A fitted model's guesses for materials that may not exist:

Calculations on MgHfRe4 (C2/m) with ML-r2SCAN yield a ρλ along the most favorable axis of 10.1 ×10⁻¹⁶ Ω m².
With ML-r2SCAN, we obtain for SnPdAs (P-62m) a ρλ along the most favorable axis of 13.7 ×10⁻¹⁶ Ω m².
With ML-r2SCAN, we obtain for Rh3Pt7 (C2/m) a ρλ along the most favorable axis of 5.21 ×10⁻¹⁶ Ω m².
With ML-r2SCAN, we obtain for TaNi5Cu2 (I4/mmm) a ρλ along the most favorable axis of 16.0 ×10⁻¹⁶ Ω m².
Calculations on CoNi2InRe (P4/mmm) with ML-r2SCAN yield a ρλ along the most favorable axis of 11.1 ×10⁻¹⁶ Ω m².
With ML-r2SCAN, we obtain for Cr3Cd2Co6Ir3 (Pnma) a ρλ along the most favorable axis of 14.1 ×10⁻¹⁶ Ω m².
With ML-r2SCAN, we obtain for Zn2Al2Pt5 (Fmmm) a ρλ along the most favorable axis of 10.6 ×10⁻¹⁶ Ω m².
With ML-r²SCAN+rVV10, we obtain for Rb3Co2Bi10 (Cmcm) a ρλ along the most favorable axis of 37.2 ×10⁻¹⁶ Ω m².